Machine-learning estimates, not calculations

Crystal  Theory  Remark  Work of separation [J/m²]
Ag(111) in contact with Ga2O3(11−20) (corundum type)  surrogate r2SCAN+rVV10  this method failed a lab check: a work of adhesion's change between two substrates  0.86
hexagonal Ho(10-10) grown on orthorhombic NiSi(011)  surrogate r2SCAN+rVV10  -  3.92
orthorhombic Hf3AlN(001) grown on rhombohedral CsICl2(12-32)  surrogate r2SCAN+rVV10  this method failed a lab check: work of separation  2.69
tetragonal NbTe4(100) grown on hexagonal TiSe(10-10)  surrogate r2SCAN+rVV10  -  1.06
α2-Ti3Al(10-10) grown on cubic LaZn(110)  surrogate r2SCAN+rVV10  -  2.57
fcc Rh(111) grown on orthorhombic Pd2B(110)  surrogate r2SCAN+rVV10  -  3.44
D022 NbGa3(101) grown on cubic Rb2Se(111)  surrogate r2SCAN+rVV10  this method failed a lab check: work of separation  0.56
L21 Co2FeAl(111) grown on β-BaO2H2(001)  surrogate r2SCAN+rVV10  this method failed a lab check: work of separation  1.15
hexagonal Pm(0001) grown on cubic CdTe(111)A  surrogate r2SCAN+rVV10  this method failed a lab check: work of separation  1.86
Pm-3m TaIr3(100) on Fm-3m TiC(100)  surrogate r2SCAN+rVV10  -  4.09
CsCl-type NdZn(110) grown on hexagonal AlB2(0001)  surrogate r2SCAN+rVV10  -  3.11
hexagonal Re(10-10) grown on hexagonal Hf5Si3(0001)  surrogate r2SCAN+rVV10  -  4.27
orthorhombic GeAsSe(001) grown on tetragonal SrO2(001)  surrogate r2SCAN+rVV10  -  0.33
Fm-3m Ag(110) on I4/mcm Co2B(110)  surrogate r2SCAN+rVV10  -  2.78
tetragonal TaP(001) grown on α-Pt2Si(112)  surrogate r2SCAN+rVV10  -  4.27
cubic LaPd3(100) grown on cubic NiAl(110)  surrogate r2SCAN+rVV10  -  3.37